Machine-learning estimates, not calculations

| Crystal | Space group | System | Functional | Remark | Result |
|---|---|---|---|---|---|
| HfZrO4 | Pc | nearest-neighbor pair of interstitial Mn and Ca on the Zr site, an ordered alloy | estimated HSE06 | - | binding energy for all-neutral constituents 5.21 eV |
| beta-Ga2O3 | C2/m | Cl on O's site next to interstitial Co | ML-estimated HSE06 | - | fixed-charge binding energy for Cl_O(+1) + Co_i(+1) → Cl_O–Co_i(+2) -0.52 eV |
| wurtzite GaN | - | Cu substituting for Ga with Hf on the Ga sublattice as its nearest neighbour | ML-estimated HSE06 | shallow levels aren't counted | distance of the +1/0 level below the conduction band 2.95 eV |
| SnO | - | mobile interstitial Lu in charge state +3, tetragonal | ML-HSE06 | - | long-range migration barrier 1.06 eV |
| β-Si3N4 | - | single C atom replacing N and Sn substituting for Si on neighbouring sites | surrogate HSE06 | - | binding energy (attraction positive) for C_N(+1) + Sn_Si(0) → C_N–Sn_Si(+1) 0.32 eV |
| 4H-silicon carbide | - | complex of interstitial vanadium and an arsenic-on-silicon substitution | surrogate HSE06 | - | E<sub>bind</sub> (positive = bound) for (As<sub>Si</sub>–vanadium<sub>i</sub>)<sup>•</sup> from As<sub>Si</sub><sup>•</sup> + vanadium<sub>i</sub><sup>×</sup> 0.31 eV |
| HfO2 | Pca21 | nearest-neighbour configuration of an empty Hf lattice site and a single N atom replacing O | ML-HSE06 | - | association energy for N_O(-1) + v_Hf(-2) → N_O–v_Hf(-3) 1.45 eV |
| bixbyite Y2O3 | - | first-neighbour pair formed by substitutional Ta on the Y site and substitutional N on the O site | estimated HSE06 | - | binding energy with pair and constituents neutral 3.39 eV |